- Mg (0001) with a GaP (110) overlayer: ML-r²SCAN+rVV10 shortest nearest-neighbour distance across the interface 2.48 angstrom
- KMgF$_{3}$ (100) with an ErAs (100) overlayer, coincidence cell 2: ML-r²SCAN+rVV10 shortest nearest-neighbour distance across the interface 2.42 angstrom
- TaC (100) with a Ti$_{3}$O (0001) overlayer: ML-r²SCAN+rVV10 shortest nearest-neighbour distance across the interface 2.12 angstrom
- PtSi (011) with a LaRh$_{2}$ (100) overlayer: ML-r²SCAN+rVV10 shortest nearest-neighbour distance across the interface 2.27 angstrom